Si2SeS3 in No. 5 was studied in ML-r2SCAN+D4, where its rigidity modulus equals 21.3 GPa.